Estimated by a model fitted to DFT

ML-predicted r2SCAN+rVV10 run on hexagonal TaB2(10-11)/orthorhombic Na2PtO2(011) stack (remark: this method failed a lab check: work of separation) finished: work of separation (WoS) = 0.71 J/m²